compound	symmetry	method	ρ_calc [g/cm³]
Pb3Fe3(TeO6)(PO4)2	P321	ML-r2SCAN	6.1